Approximate values from a learned model for real and hypothetical materials:

With ML-r2SCAN, we obtain for RaTm2O4 in Pnma a highest long-wavelength LO phonon frequency ωLO of 583 cm^-1.

With ML-r2SCAN, we obtain for B7HoO12 in No. 24 a highest long-wavelength LO phonon frequency ωLO of 1610 cm^-1.

With ML-r2SCAN+rVV10, we obtain for CuH8N6O4S4 in No. 2 a highest long-wavelength LO phonon frequency ωLO of 3735 cm^-1.

Calculations on K3Ti(NO3)F6 in P63/mmc with ML-r2SCAN yield a highest long-wavelength LO phonon frequency ωLO of 1499 cm^-1.

With ML-r2SCAN+U+rVV10, we obtain for GeNb2O7 in No. 2 a highest long-wavelength LO phonon frequency ωLO of 969 cm^-1.

Calculations on Mg2Si3 in No. 60 with ML-r2SCAN yield a highest long-wavelength LO phonon frequency ωLO of 454 cm^-1.

Calculations on AgGaSe in No. 6 with ML-r2SCAN+rVV10 yield a highest long-wavelength LO phonon frequency ωLO of 261 cm^-1.

Calculations on As2AuCuO6 in No. 2 with ML-r2SCAN yield a highest long-wavelength LO phonon frequency ωLO of 904 cm^-1.

With ML-r2SCAN+rVV10, we obtain for AgInSeTe in No. 24 a highest long-wavelength LO phonon frequency ωLO of 208 cm^-1.

Calculations on HfLa2Se5 in No. 62 with ML-r2SCAN yield a highest long-wavelength LO phonon frequency ωLO of 227 cm^-1.

With ML-r2SCAN+rVV10, we obtain for lithium iodate (LiIO3) in No. 19 a highest long-wavelength LO phonon frequency ωLO of 865 cm^-1.

With ML-r2SCAN, we obtain for F9OTc2Y in No. 166 a highest long-wavelength LO phonon frequency ωLO of 840 cm^-1.

Calculations on AgBi4F13 in I-4 with ML-r2SCAN yield a highest long-wavelength LO phonon frequency ωLO of 458 cm^-1.

With ML-r2SCAN+U, we obtain for AuNaNiO6W in No. 4 a highest long-wavelength LO phonon frequency ωLO of 883 cm^-1.

Calculations on CaCdP2O7 in P-1 with ML-r2SCAN+U yield a highest long-wavelength LO phonon frequency ωLO of 1223 cm^-1.

Calculations on F12NiV2 in No. 4 with ML-r2SCAN+U yield a highest long-wavelength LO phonon frequency ωLO of 820 cm^-1.

Calculations on BiKPb in No. 62 with ML-r2SCAN yield a highest long-wavelength LO phonon frequency ωLO of 138 cm^-1.

With ML-r2SCAN, we obtain for Al9Nd3O36Sm8Y4 in No. 9 a highest long-wavelength LO phonon frequency ωLO of 780 cm^-1.

With ML-r2SCAN, we obtain for HgO6PtTe in No. 149 a highest long-wavelength LO phonon frequency ωLO of 683 cm^-1.

Calculations on ErLiS2 in No. 166 with ML-r2SCAN yield a highest long-wavelength LO phonon frequency ωLO of 357 cm^-1.

Calculations on Ru2PtS3O9 in P42212 with ML-r2SCAN+rVV10 yield a highest long-wavelength LO phonon frequency ωLO of 1019 cm^-1.

With ML-r2SCAN, we obtain for Lu2O6W in No. 15 a highest long-wavelength LO phonon frequency ωLO of 932 cm^-1.

With ML-r2SCAN+U, we obtain for LiAl2F6 in P42nm a highest long-wavelength LO phonon frequency ωLO of 736 cm^-1.

Calculations on rubidium disilicate (Rb2Si2O5) in No. 37 with ML-r2SCAN yield a highest long-wavelength LO phonon frequency ωLO of 1171 cm^-1.

Calculations on ordered Mg0.5Zn1.5FeSbO6 in No. 139 with ML-r2SCAN yield a highest long-wavelength LO phonon frequency ωLO of 762 cm^-1.

With ML-r2SCAN, we obtain for In2Lu4Ni3O12 in No. 61 a highest long-wavelength LO phonon frequency ωLO of 672 cm^-1.

With ML-r2SCAN, we obtain for CaO6SbV in No. 166 a highest long-wavelength LO phonon frequency ωLO of 883 cm^-1.

With ML-r2SCAN, we obtain for Cd4N17SbZr10 in No. 9 a highest long-wavelength LO phonon frequency ωLO of 751 cm^-1.

Calculations on YPrMg2O6 in R3 with ML-r2SCAN yield a highest long-wavelength LO phonon frequency ωLO of 687 cm^-1.

With ML-r2SCAN, we obtain for AgAlPt3O8 in P-1 a highest long-wavelength LO phonon frequency ωLO of 716 cm^-1.

With ML-r2SCAN, we obtain for Al2SnO4F2 in Pnma a highest long-wavelength LO phonon frequency ωLO of 877 cm^-1.

With ML-r2SCAN+U, we obtain for Ag2CsFeO8V2 in No. 147 a highest long-wavelength LO phonon frequency ωLO of 929 cm^-1.